Values estimated by a neural network for known or invented materials (not simulated directly).

Crystal  Theory  Remark  Schottky barrier Φ$_n$ [eV]
nickel disilicide/β-Ga$_2$O$_3$ (100)  ML-r²SCAN with HSE06 band edges  this method failed a lab check  0.45
erbium arsenide/zinc oxide (000$\bar{1}$)  ML-r²SCAN with HSE06 band edges  this method failed a lab check; 4f levels left out  0.30
tin/c-BN (110)  ML-r²SCAN with HSE06 band edges  this method failed a lab check  2.33
niobium diboride/cadmium selenide (10$\bar{1}$0)  ML-r²SCAN with HSE06 band edges  this method failed a lab check  -0.20